Estimates for ideal, clean interfaces

formula & functional & remark & work of separation W_sep [J/m²] \\
\hline
Amm2 BaTiO3 (010) on top of Ibam SiSe2 (010) & ML-predicted r2SCAN+rVV10 & - & 0.3 \\
Cmcm ZrSi2 (001) on top of Pnma PtGe (011) & ML-predicted r2SCAN+rVV10 & - & 1.96 \\
P4/mmm MnPt (001) on top of Im-3m Na (100) & ML-predicted r2SCAN+rVV10 & - & 1.74 \\
Ia-3 La2O3 (110) on top of P-4m2 AlGaAs2 (112) [zincblende (110)] & ML-predicted r2SCAN+rVV10 & - & 1.61 \\
P21/m MoTe2 (001) on top of I41/a BaMoO4 (101) & ML-predicted r2SCAN+rVV10 & this method failed a lab check: work of separation & 0.29 \\
I4/mmm WSi2(101) on Pnma YF3(010) & ML-predicted r2SCAN+rVV10 & this method failed a lab check: work of separation & 0.29 \\
Ima2 Ba2In2O5(100) on Fm-3m PbF2(110) & ML-predicted r2SCAN+rVV10 & - & 1.47 \\
Pm-3m TbZn (110) on top of P-3m1 Zr5Te6 (11-20) & ML-predicted r2SCAN+rVV10 & - & 1.83 \\
I4/mcm Pt3Ge(101) on R-3c Ga2O3(01-12) & ML-predicted r2SCAN+rVV10 & this method failed a lab check: work of separation & 1.55 \\
I4/mcm Ta5Si3 (110) on top of Fm-3m Th (100) & ML-predicted r2SCAN+rVV10 & - & 3.16 \\
I41md NbAs (101) on top of I4/mmm WSi2 (110) & ML-predicted r2SCAN+rVV10 & - & 2.91 \\
Pnma TiSi (001) on top of P6/mmm SrAg5 (11-21) & ML-predicted r2SCAN+rVV10 & - & 1.94 \\
Cmcm LaRh (010) on top of Pm-3m MgAu (110) & ML-predicted r2SCAN+rVV10 & - & 1.57 \\
P63/mmc TiSe(10-10) on Ccce AuSn4(010) & ML-predicted r2SCAN+rVV10 & - & 0.85 \\
Fm-3m Cu (111) on top of R-3c LaAlO3 (01-12) & ML-predicted r2SCAN+rVV10 & this method failed a lab check: work of separation & 1.05 \\
P63/mmc Cd (0001) on top of Cmcm ZrTe5 (010) & ML-predicted r2SCAN+rVV10 & - & 0.37 \\
Pnma Fe3C (110) on top of P4/mmm MnPd (110) & ML-predicted r2SCAN+rVV10 & - & 3.37 \\
R-3m RbNdSe2 (10-14) on top of F-43m CuI (110) & ML-predicted r2SCAN+rVV10 & - & 0.4 \\
Pm-3m BaNbO3 (100) on top of P4/nmm NdOCl (001) & ML-predicted r2SCAN+rVV10 & this method failed a lab check: work of separation & 0.96 \\
P-3m1 TiSe2(0001) on Pnma ZrGe(001) & ML-predicted r2SCAN+rVV10 & - & 1.01 \\
P42/mnm CoF2 (100) on top of P63/mmc WSe2 (0001) & ML-predicted r2SCAN+rVV10 & - & 0.26 \\
P21212 Pd7Se4 (110) on top of Pmc21 AlGaN2 (110) [wurtzite (10-10)] & ML-predicted r2SCAN+rVV10 & this method failed a lab check: work of separation & 1.73 \\
Co (0001) on a NiSi (011) (MnP type) substrate & ML-predicted r2SCAN+rVV10 & this method has passed no lab check, and failed one on pairs that react & 3.53 \\
R-3c LaAlO3 (11-20) on top of Pmc21 AlGaN2 (100) [wurtzite (11-20)] & ML-predicted r2SCAN+rVV10 & - & 2.24 \\